Throughout this document, values are a machine-learned model's estimates of what the named functional would produce, not calculations or measurements. Some random noise has been added.

For the energy of segregation (dopant at the optimal interface site minus dopant in the semiconductor) for the NbIr/Si(110) interface with an extra cobalt atom between lattice sites (remark: an idealized interface), the surrogate r2SCAN value is -2.44 eV.
Note on interstitial Fe next to interstitial Li in rutile SnO2 (P42/mnm): complex binding energy for neutral pair from neutral constituents (energy released on pairing) with surrogate HSE06 is 0.42 eV.
The surrogate r2SCAN segregation energy (energy change on moving the dopant from inside the semiconductor to its most stable interface site) for carbon occupying one Si site located at the Si(001)/VH2 boundary (remark: an idealized interface) is about -1.02 eV.
The entry for the complex formed when the Li_i defect joins a cluster of one Be substituted next to a vacancy in diamond cubic Si (Fd-3m) records the surrogate HSE06 trapping energy (energy released when the neutral cluster binds one more neutral interstitial) as about 1.94 eV.
The value we adopt for the surrogate r²SCAN+rVV10 separation energy per unit area (after relaxation, impurity kept on the side that minimizes the energy) of the Ir(001)-on-NaF(001) interface carrying 0.69 ML of phosphorus (remark: this method failed a lab check: a work of adhesion's change between two substrates) is 0.3 J/m².
Next is S on Ge's site next to interstitial Ni in zinc-blende SiGe (F-43m, an ordered alloy), where surrogate HSE06 puts the binding energy of the complex (positive = bound) for neutral pair from neutral constituents at 1.41 eV.
Using surrogate r2SCAN, we find that the impurity-modified work of separation for Au(111) on corundum-structured Ga2O3(11-20) with 3.9 atoms of oxygen per square nanometre where the two meet (remark: not checked against measurements) is 0.8 J/m².
If you need the binding energy (positive if they attract) (between neutral defects) for the vacancy–Ca complex (V_O–Ca_La) in A-lanthanum oxide, surrogate HSE06 gives 3.8 eV.
In surrogate r2SCAN, the best-site segregation energy associated with bismuth occupying one Ge site at the boundary between Ge(111) and a film of MoSi2 (remark: an idealized interface) is -0.9 eV.
Estimated work of separation for a film of NiAl(110) on ε-TaN-structured TaN(11-20) with 4.8 carbon atoms per square nanometre at the interface (remark: not checked against measurements) (surrogate r2SCAN): 1.72 J/m².
For the interfacial work of separation (both surfaces relaxed, impurity retained by the one that binds it more strongly) of MgF2(110) covered first with 5.1 atoms/nm² of carbon and then with Cu(111) (remark: this method failed a lab check: a work of adhesion's change between two substrates), surrogate r²SCAN+rVV10 yields 0.5 J/m².
According to surrogate r2SCAN, the work of separation (relaxed, with the impurity staying on whichever surface gives the lower energy) for the K(110)/B-terminated Ta2B(001) boundary decorated with 6.7 fluorine atoms per square nanometre (remark: not checked against measurements) equals about 0.1 J/m².
For reference, the surrogate r2SCAN relaxed separation work (lower of the values for leaving the impurity on the film or on the substrate) for Cu(111) on MoO2(-101) with fluorine impurities at 4.9e14 cm⁻² trapped beneath the film (remark: not checked against measurements) is about 0.8 J/m².
In surrogate r2SCAN, the interface segregation energy associated with one fluorine atom in an interstitial position at the interface between VGe2 (CrSi2 type) and Si(111) (remark: an idealized interface) is about -1.99 eV.
Surrogate HSE06 | a tungsten–cadmium defect pair (Wᵢ–Cd_Cu) in cuprite (Cu₂O) | association energy (neutral defects, isolated defects minus complex) | 1.40 eV
When Al on Ge's site next to interstitial S in zinc-blende SiGe (F-43m, an ordered alloy) is treated with surrogate HSE06, the binding energy (positive if they attract) (between neutral defects) is 0.8 eV.
Next is substitutional cadmium paired with a platinum interstitial in diamond-cubic Ge (Fd$\bar{3}$m), where surrogate HSE06 puts the binding energy of the complex (energy cost of separating the pair) for neutral defects at about 1.2 eV.
What does surrogate r2SCAN give for the work of separation after relaxation of Ag(111) in contact with Nb2O5(111) across an interface containing 1/4 ML of oxygen (remark: not checked against measurements)? 1.0 J/m².
